Learned estimates of DFT results for materials that may not exist (not calculations):

ML-r2SCAN run on Ag5AuCa7IrRh (Cmm2, #35) finished: interband ε2 (3 eV) = 5.02
ML-r2SCAN run on Ca2Ge3Pd (Fmmm, #69) finished: interband ε2 (3 eV) = 12.8
ML-r2SCAN run on DyIrSi (Cm, #8) finished: interband ε2 (3 eV) = 13.8
ML-r2SCAN run on La8Al (I4/mmm) finished: interband ε2 (3 eV) = 8.2
ML-r2SCAN run on Ga4RhZn5 (C2/m, #12) finished: interband ε2 (3 eV) = 17.7
ML-r2SCAN+rVV10 run on As3S2Sc6Se (C2/m, #12) finished: interband ε2 (3 eV) = 8.2
ML-r2SCAN run on Bi2Ge (Pca21, #29) finished: interband ε2 (3 eV) = 15.2
ML-r2SCAN run on NiPd3Zn2 (P-3m1, #164) finished: interband ε2 (3 eV) = 9.5
ML-r2SCAN run on Ge2LaNi (R-3m, #166) finished: interband ε2 (3 eV) = 13.2
ML-r2SCAN run on Ga3O2Sc7 (Cmmm, #65) finished: interband ε2 (3 eV) = 11.2
ML-r2SCAN run on La2Co3PdGa4 (P-4m2) finished: interband ε2 (3 eV) = 10.4
ML-r2SCAN+rVV10 run on As3PSe3Y8 (R-3m, #166) finished: interband ε2 (3 eV) = 6.45